Crystal & Space group & Case & Method & Remark & Result \\
\hline
fcc Ga & - & isolated La solute atom & ML-r2SCAN & - & enthalpy of solution from the pure element -0.77 eV \\
S2 Si1 Y3 & Immm & - & ML-r2SCAN & - & modulus of rigidity 58 GPa \\
Ag2 Bi2 U1 & Cmcm & - & ML-r2SCAN+rVV10 & - & predicted E_gap 0.00 eV \\
1L HfS₂ in contact with Os(101̄0) & - & - & ML-r2SCAN+rVV10 with HSE06 band edges & this method failed a lab check & electron Schottky barrier 0.56 eV \\
junction between PbSnO₃ and BaZrₓSn₁₋ₓO₃ (x = 0.25) grown on LaAl₀.₂₅Sc₀.₇₅O₃(001) & - & - & an ML model of a dielectric-dependent hybrid with spin–orbit coupling & this method failed a lab check & valence band offset (PbSnO₃ relative to BaZr₀.₂₅Sn₀.₇₅O₃) 1.04 eV \\
Co2 O12 V4 Zn1 & C2/m & - & ML-HSE06, on the structure from r2SCAN+U & - & high-frequency dielectric constant 4.39 \\
1L Bi₂Se₃ in contact with IrTe₂ & - & - & ML-r2SCAN+rVV10 & - & unrelaxed work of separation W_sep 0.29 J/m^2 \\
Os2 Sc1(100) slab & Fd3̄m & - & ML-r2SCAN & - & work function Φ 4.10 eV \\
ThTe2Br2 & C2/m & - & ML-r2SCAN+rVV10 & - & conduction-band effective mass 0.56 m0 \\
Mo & - & isolated La solute atom & ML-r2SCAN & - & enthalpy of solution from the pure element 3.39 eV \\
Al1 Br1 Hg2 O3 & P3̄m1 & - & ML-HSE06 & - & predicted E_gap 2.26 eV \\
HfZr2P3 & P-3m1 & - & ML-PBEsol with spin–orbit coupling & - & intrinsic resistivity at 300 K 19.4 uOhm cm \\